ML-hybrid DFT (HSE06) gives Te2Pt3ClO12 in P212121 an estimated band gap of 0.17 eV.

ML-DFT (r2SCAN) predicts that Mg4As2O in I4/mmm has a mean linear thermal expansion at 300 K of 16.1 ppm/K.

ML-DFT (r2SCAN) predicts that MoMnN₂ in Pbcm, #57 has a bulk modulus of 252 GPa.

ML-hybrid DFT (HSE06) predicts that ZnNaPO₄ in P2₁/c, #14 has an estimated band gap of 5.92 eV.

ML-r²SCAN+rVV10 gives amorphous La19Ta56Se25 (remark: a learned potential made the glass) a formation energy of -0.53 eV/atom.

ML-hybrid DFT (HSE06) predicts that BeCaF₄(0 0 1) surface in Pnma, #62 (from the bulk band edges) has an ionization potential of 10.58 eV.

ML-DFT (r2SCAN) gives melt-quenched amorphous Se₀.₈Ge₀.₀₇Y₀.₀₇Sb₀.₀₆ (remark: a learned potential made the glass) a static dielectric constant of 11.9.

ML-r²SCAN+rVV10 with HSE06 band edges gives Pb(111) on BaF2(111) (fluorite structure) an electron barrier of 3.37 eV.

ML-DFT (r2SCAN) predicts that MnZn2Ga5Ni2 in Cmcm has an energy of formation of -0.18 eV per atom.

ML-r²SCAN+rVV10 predicts that NaSbO₃(0001) surface in R3̄, #148 has a surface energy of 0.47 J/m².

ML-r²SCAN+rVV10 predicts that melt-quenched amorphous Al₀.₇₃Ta₀.₂₃Nb₀.₀₄O₁.₇₇ (remark: a learned potential made the glass) has a Young's modulus of 138 GPa.

ML-r²SCAN with HSE06 band edges predicts that F on O's site in GeSi(PO4)2 in C2/m (in the growth that favours it most) (remark: further charges may be stable) has a formation energy with Fermi level in mid gap of 1.25 eV.

ML-HSE06 + SOC gives Al0.9375Ga0.0625N/In0.1875Ga0.8125N on Al0.0625Ga0.9375N(0001) (remark: this method failed a lab check) an electron barrier from the first layer into the second of -1.58 eV.

ML-r²SCAN, quasi-harmonic to first order predicts that SrCaF₄ in I4₁/amd, #141 has a mean linear thermal expansion at 300 K by r2SCAN of 18.6 10⁻⁶/K.

ML-HSE06 + SOC gives the GaP₀.₁₈₇₅As₀.₈₁₂₅/Al₀.₉₃₇₅Ga₀.₀₆₂₅As₀.₉₃₇₅Sb₀.₀₆₂₅ interface grown on GaAs(110) (remark: this method failed a lab check) a hole barrier from the first layer into the second of 0.31 eV.

ML-r²SCAN+rVV10 predicts that amorphous B52Mo48 oxide (remark: a learned potential made the glass) has a Young's modulus of 37.6 GPa.

ML-DFT (r2SCAN) gives NaKB₃HF₈ in P2₁/m, #11 a static permittivity of 4.55.

ML-DFT (r2SCAN) gives Tl₃Ga(1 1 1) surface in Pm3̄m, #221 a surface energy of 0.28 J/m².

an ML model of the study of adsorption in HSE06+D4 (starting from r²SCAN's structures) predicts that the (001) surface of Mn6Zn3Fe8Pd4 in P4/mmm has an adsorption energy of CO by HSE06+D4 of -1.25 eV.

ML-DFT (r2SCAN) gives InZnNiAl in F4̄3m, #216 an energy of formation of -0.09 eV per atom.

ML-DFT (r2SCAN) predicts that a solid solution of magnesium in aluminum at a temperature of 450 K has a free energy of segregation to grain boundaries of -0.34 eV.

ML-DFT (r2SCAN) predicts that the (001) surface of GaTaO2 in P21/m has a work function of 4.12 eV.

ML-hybrid DFT (HSE06) gives Ho₄H₈C₈S₈O₂₅ in P1̄, #2 an electronic permittivity of 2.83.

ML-DFT (r2SCAN) gives V₃Bi on a zirconia substrate (remark: a learned potential made the glass; this method failed a lab check) an effective work function of 4.11 eV.